Machine-learning estimates:

[ML-r2SCAN+rVV10] Cs2Rb2Mg5H14 (space group P3m1): predicted band-gap energy = 3.22 eV
[ML-DFT-r2SCAN] GaHf2NiSc4 (space group R-3m, No. 166): predicted band-gap energy = 0.00 eV
[ML-r2SCAN+rVV10] GaCdAsS (space group Pmm2, No. 25): predicted band-gap energy = 0.64 eV
[ML-DFT-r2SCAN] Al3PdCa3 (space group P21/m, No. 11): predicted band-gap energy = 0.00 eV
[ML-DFT-r2SCAN] Mn3Al3Ru4Rh2 (space group P4/mmm): predicted band-gap energy = 0.00 eV
[ML-DFT-r2SCAN] IrYbO3 (space group Cmcm, No. 63): predicted band-gap energy = 0.00 eV
[ML-r2SCAN+rVV10] ordered DyIn0.5Ga0.5Sb2 (space group P4/m, No. 83) (remark: 4f levels left out): predicted band-gap energy = 0.00 eV
[ML-DFT-PBEsol] palladium monoxide (PdO) (space group P-62m, No. 189): predicted band-gap energy = 0.00 eV
[ML-DFT-r2SCAN] TcAl2ScGe2 (space group P-1, No. 2): predicted band-gap energy = 0.00 eV
[ML-DFT-r2SCAN] Cd5Ba3 (space group P63/mmc, No. 194): predicted band-gap energy = 0.00 eV
[ML-r2SCANh] Pd3AsTe2 (space group Pmma): predicted band-gap energy = 0.00 eV
[ML-DFT-r2SCAN] Ra4Sr2Hf5TiO18 (space group C2/m): predicted band-gap energy = 3.06 eV
[ML-DFT-r2SCAN] CoTi3Ge4N10 (space group R3m, No. 160): predicted band-gap energy = 0.03 eV
[ML-r2SCAN+rVV10] Pd2TeSe5 (space group P-3m1): predicted band-gap energy = 0.00 eV
[ML-r2SCAN+rVV10] C4H12O14P2Zn (space group P-1, No. 2): predicted band-gap energy = 5.17 eV
[ML-DFT-r2SCAN] Co2Ho3Ge3 (space group Cmcm, No. 63) (remark: 4f levels left out): predicted band-gap energy = 0.00 eV
[ML-r2SCAN+rVV10] CsGaSe2O8 (space group R-3, No. 148): predicted band-gap energy = 4.12 eV
[ML-r2SCANh] HfLa2O5 (space group Cmcm, No. 63): predicted band-gap energy = 5.08 eV
[ML-r2SCAN+rVV10] VYCa2O6 (space group P21/c, No. 14): predicted band-gap energy = 2.17 eV
[ML-vdW-DF-cx] GaCsGe3P4 (space group P21/m, No. 11): predicted band-gap energy = 0.89 eV
[ML-r2SCAN+rVV10] Mo2SnBa15O17 (space group P21/c, No. 14): predicted band-gap energy = 0.26 eV
[ML-DFT-r2SCAN] Fe4WTi5 (space group P4/mmm, No. 123): predicted band-gap energy = 0.00 eV
[ML-DFT-r2SCAN] TlGaI4 (space group C2/c, No. 15): predicted band-gap energy = 2.77 eV
[ML-r2SCAN+rVV10] Fe2HfSe4 (space group P-3m1, No. 164): predicted band-gap energy = 0.08 eV